# Values estimated by a neural network for real and hypothetical materials (not simulated directly)

Calculations on the sodium cadmium iridium chloride NaCdIrCl6 (P-31c) with ML-r2SCAN and r2SCAN+rVV10 yield a high-frequency relative permittivity of 3.43.

With ML-HSE06, we obtain for Ni3 P2 S8 (P-3m1) a predicted electronic band gap of 2.32 eV.